Approximate values from a learned model for materials that may not exist:

ML-r2SCAN+rVV10 run on hexagonal LaZn₅(10-10)/cubic AlSb(110) stack (remark: this method failed a lab check) finished: work of separation (WoS) = 1.56 J/m^2
ML-r2SCAN with HSE06 band edges run on BiFeO3 in P63cm, Co on Fe's site (remark: further charges may be stable) finished: acceptor level (0/-1) above Ev = 1.65 eV